Surrogate-model predictions for materials that may not exist:

Compound, Space group, Theory, Elastic tensor component C12 [GPa]
Zr₂Ti₂As₂Se₃N₁₂, "P1, No. 1", ML-r2SCAN+rVV10 and r2SCAN, 40